# Predictions of a model fitted to DFT

ML-r2SCAN+rVV10 predicts that monoclinic AsAuBa<sub>4</sub>Br<sub>2</sub> in #10 has an estimated minimum direct band gap of 0.55 eV.
ML-r2SCAN+rVV10 gives monoclinic Au<sub>6</sub>Bi<sub>10</sub>In<sub>4</sub>Sr<sub>15</sub> in #12 an imaginary part of the dielectric constant due to interband transitions at 0.5 eV of 11.8.
ML-r2SCAN+rVV10 shifted to the HSE06 gap predicts that Ca6Bi3As in P21/c has a refractive index at 589 nm for light polarized along c of 4.04.
ML-DFT (r2SCAN) predicts that tetragonal LaPd<sub>6</sub>Sc in #123 has an imaginary part of the dielectric constant due to interband transitions at 1 eV of 3.61.
ML-DFT (r2SCAN) gives rhombohedral NiPdPt<sub>2</sub> in #166 a reflectance (λ = 450 nm) of 64.9 %.
ML-DFT (r2SCAN) predicts that orthorhombic CuS<sub>4</sub>TlY<sub>2</sub> in #63 (T/K = 300) has a percentage contribution of tunneling to thermal conductivity of 10.2.
ML-DFT (r2SCAN) predicts that trigonal As<sub>4</sub>Mn<sub>11</sub>O<sub>21</sub> in #165 has a magnon bandwidth W of 35 meV.
ML-DFT (r2SCAN) gives orthorhombic AlCa<sub>3</sub>IrScY<sub>2</sub>Zn in #31 an E-modulus of 56 GPa.